ML-DFT-PBEsol gives Nb<sub>2</sub>V<sub>2</sub>O<sub>5</sub>N (space group I-4m2) a B<sub>0</sub> of 235 GPa.
ML-DFT (r2SCAN) gives Fe<sub>7</sub>VSr<sub>6</sub>O<sub>19</sub> (space group C2/c) an optical dielectric constant of 4.96.
ML-DFT (r2SCAN) predicts that amorphous Ni85Nb8Ta7 (remark: a learned potential made the glass; the modulus is about 15% above a fully relaxed glass's) has a modulus of elasticity of 135 GPa.
ML-r²SCAN+rVV10 predicts that V<sub>Li</sub>[0] in Sn<sub>4</sub>Cd<sub>3</sub>MgLi<sub>8</sub>Te<sub>8</sub>Se<sub>8</sub> (space group R3m) (Li-rich) has a formation enthalpy of 2.59 eV.
ML-DFT (r2SCAN) gives Ag<sub>2</sub>ZrSc<sub>2</sub> (space group P4/mbm) a formation energy of -0.10 eV per atom.
ML-HSE06 + spin-orbit coupling gives the cadmium sulfide/Al<sub>0.3125</sub>Ga<sub>0.6875</sub>As<sub>0.6875</sub>Sb<sub>0.3125</sub> interface on GaAs<sub>0.5</sub>Sb<sub>0.5</sub>(110) (remark: this method failed a lab check) a band offset VBM(CdS) − VBM(Al<sub>0.3125</sub>Ga<sub>0.6875</sub>As<sub>0.6875</sub>Sb<sub>0.3125</sub>) of -1.64 eV.
ML-r²SCAN+U predicts that Co<sub>2</sub>Tl<sub>2</sub>NaF<sub>7</sub> (space group C2) has a formation energy of -2.31 eV per atom.
ML-DFT (r2SCAN) gives TiNa<sub>2</sub>Ge<sub>2</sub>O<sub>7</sub> (space group C2/c) a hole effective mass m<sub>p</sub>* of 3.6 m₀.
ML-r²SCAN+rVV10 with HSE06 band edges gives P21/m Bi2In4S9(100) on P-6m2 GaSe(0001) a band offset VBM(Bi<sub>2</sub>In<sub>4</sub>S<sub>9</sub>) − VBM(GaSe) of -1.54 eV.
ML-DFT (r2SCAN) predicts that the Fe<sub>2</sub>CuCsSe<sub>4</sub>(010) surface (space group Ccc2) has an ionization potential of 3.83 eV.
ML-DFT (r2SCAN) gives the Be<sub>2</sub>SSe(112) surface (space group P-4m2) (from the bulk band edges) an ionization potential of 6.27 eV.
ML-r²SCAN with hybrid band edges gives a monolayer tungsten disulfide channel with an a-Al<sub>0.8</sub>Ga<sub>0.2</sub>O<sub>1.5</sub> dielectric (remark: a learned potential made the glass; this method failed a lab check) a conduction band offset (barrier for electrons) of 1.20 eV.